TiSe2/single-layer ZrSe2 contact | ML-r2SCAN+rVV10 | unrelaxed work of separation 0.25 J/m²
TiS2/single-layer MoSi2N4 contact | ML-r2SCAN+rVV10 | unrelaxed work of separation 0.29 J/m²
Fe(110)/single-layer MoSSe (S side down) contact | ML-r2SCAN+rVV10 | unrelaxed work of separation 1.65 J/m²
TiC(100)/single-layer MoSSe (S side down) contact | ML-r2SCAN+rVV10 | unrelaxed work of separation 0.48 J/m²
Au(110)/single-layer ZrS3 contact | ML-r2SCAN+rVV10 | unrelaxed work of separation 0.71 J/m²
monolayer PtTe2 on Au(111) | ML-r2SCAN+rVV10 | unrelaxed work of separation 0.94 J/m²
Re(0001)/single-layer SnO contact | ML-r2SCAN+rVV10 | unrelaxed work of separation 1.65 J/m²
monolayer GaS on Zn(0001) | ML-r2SCAN+rVV10 | unrelaxed work of separation 0.32 J/m²
monolayer WSi2N4 on NbN(100) | ML-r2SCAN+rVV10 | unrelaxed work of separation 0.57 J/m²
Rh(111)/single-layer MoS2 contact | ML-r2SCAN+rVV10 | unrelaxed work of separation 1.67 J/m²
Mg(0001)/single-layer GaTe contact | ML-r2SCAN+rVV10 | unrelaxed work of separation 0.23 J/m²
TiN(100)/single-layer GaS contact | ML-r2SCAN+rVV10 | unrelaxed work of separation 0.70 J/m²
monolayer ZrSe2 on HfSiS | ML-r2SCAN+rVV10 | unrelaxed work of separation 0.27 J/m²
Tl(0001)/single-layer PbI2 contact | ML-r2SCAN+rVV10 | unrelaxed work of separation 0.27 J/m²
TiN(110)/single-layer Bi2Te3 contact | ML-r2SCAN+rVV10 | unrelaxed work of separation 1.44 J/m²
Pb(110)/single-layer SnSe2 contact | ML-r2SCAN+rVV10 | unrelaxed work of separation 0.70 J/m²
IrO2(110)/single-layer α-In2Se3 (octahedral In down) contact | ML-r2SCAN+rVV10 | unrelaxed work of separation 0.96 J/m²
monolayer TiS3 on graphite | ML-r2SCAN+rVV10 | unrelaxed work of separation 0.33 J/m²
1T-TaSe2/single-layer PbI2 contact | ML-r2SCAN+rVV10 | unrelaxed work of separation 0.21 J/m²
Rh(100)/single-layer ZrSe3 contact | ML-r2SCAN+rVV10 | unrelaxed work of separation 2.52 J/m²
Td-WTe2/single-layer GaSe contact | ML-r2SCAN+rVV10 | unrelaxed work of separation 0.23 J/m²
monolayer MoS2 on TiC(100) | ML-r2SCAN+rVV10 | unrelaxed work of separation 0.47 J/m²
PdBi2/single-layer phosphorene contact | ML-r2SCAN+rVV10 | unrelaxed work of separation 0.42 J/m²
Rh(110)/single-layer WSSe (S side down) contact | ML-r2SCAN+rVV10 | unrelaxed work of separation 1.63 J/m²
monolayer ZrNCl on In(001) | ML-r2SCAN+rVV10 | unrelaxed work of separation 0.29 J/m²
TaN(100)/single-layer MoSe2 contact | ML-r2SCAN+rVV10 | unrelaxed work of separation 1.36 J/m²
monolayer ZrS3 on Ag(111) | ML-r2SCAN+rVV10 | unrelaxed work of separation 0.69 J/m²
Fe(100)/single-layer phosphorene contact | ML-r2SCAN+rVV10 | unrelaxed work of separation 4.48 J/m²
monolayer ZrS2 on NiAl(110) | ML-r2SCAN+rVV10 | unrelaxed work of separation 0.89 J/m²
ZrSiTe/single-layer TiS3 contact | ML-r2SCAN+rVV10 | unrelaxed work of separation 0.30 J/m²
VN(100)/single-layer α-In2Se3 (octahedral In down) contact | ML-r2SCAN+rVV10 | unrelaxed work of separation 0.75 J/m²
Cu(100)/single-layer WSSe (S side down) contact | ML-r2SCAN+rVV10 | unrelaxed work of separation 0.96 J/m²